ML-r2SCAN+U+rVV10 predicts that Co<sub>2</sub>SeO<sub>3</sub>Br<sub>2</sub> (#11) has a predicted bandgap of 2.78 eV.